{"formula": "VRh on BAs(001)", "xc": "ML-DFT (r2SCAN)", "γ_int [J/m²]": 0.8}